Surrogate-model predictions

{"formula": "hexagonal La₁₀Si₈O₃(101̄0)/orthorhombic Pd₇Se₄(010)", "xc": "surrogate r²SCAN+rVV10", "separation work [J/m^2]": 3.06}
{"formula": "cubic ScAl₃(110)/hexagonal K₃As(0001)", "xc": "surrogate r²SCAN+rVV10", "remark": "this method failed a lab check: work of separation", "separation work [J/m^2]": 0.68}
{"formula": "P6/mmm YB2(11-20) on P4/mmm FePt(001)", "xc": "surrogate r²SCAN+rVV10", "separation work [J/m^2]": 3.69}
{"formula": "WC-type ZrTe(112̄0)/α-Al(110)", "xc": "surrogate r²SCAN+rVV10", "separation work [J/m^2]": 1.32}
{"formula": "Pm-3m Ba3SnO(100) on P63/mmc AuSn(0001)", "xc": "surrogate r²SCAN+rVV10", "separation work [J/m^2]": 2.14}
{"formula": "tetragonal Mo₅Si₃(101)/trigonal SiO₂(101̄0)", "xc": "surrogate r²SCAN+rVV10", "remark": "this method failed a lab check: work of separation", "separation work [J/m^2]": 3.07}
{"formula": "monoclinic AlNbO₄(201̄)/orthorhombic Mg₂SiO₄(100)", "xc": "surrogate r²SCAN+rVV10", "separation work [J/m^2]": 0.93}
{"formula": "cubic pyrochlore Ca₂Ta₂O₇(100)/hexagonal CdSe(101̄0)", "xc": "surrogate r²SCAN+rVV10", "separation work [J/m^2]": 0.69}